{"compound": "β-Al2O3/β-Al0.25Ga1.75O3 on β-Al1.5Ga0.5O3(−201)", "method": "an ML model of a dielectric-dependent hybrid+SOC", "remark": "this method failed a lab check", "electron barrier from the first layer into the second [eV]": -1.65}